Approximate values from a learned model for possibly hypothetical materials (not calculations).

LiYCuBr6 in P1 | ML-r2SCAN+rVV10 | enthalpy of formation -1.44 eV/atom
rhombohedral KPd$_{4}$As$_{2}$ in R$\bar{3}$m | ML-r2SCAN | enthalpy of formation -0.44 eV/atom
tetragonal MgAl$_{4}$HgTe$_{8}$ in I$\bar{4}$ | ML-HSEsol | enthalpy of formation -0.58 eV/atom
orthorhombic Cs$_{2}$U$_{2}$S$_{5}$ in Cmce | ML-r2SCAN+rVV10 | enthalpy of formation -1.77 eV/atom
orthorhombic CaZn$_{2}$WO$_{6}$ in Ibca | ML-r2SCAN+U | enthalpy of formation -2.27 eV/atom
orthorhombic VO(AsO$_{4}$) in Ama2 | ML-r2SCAN | enthalpy of formation -1.83 eV/atom
tetragonal Mg$_{3}$(AsO$_{4}$)$_{2}$ in I$\bar{4}$ | ML-r2SCAN | enthalpy of formation -2.19 eV/atom
Ba3Sn4Bi in I4/mcm | ML-OFR2 | enthalpy of formation -0.70 eV/atom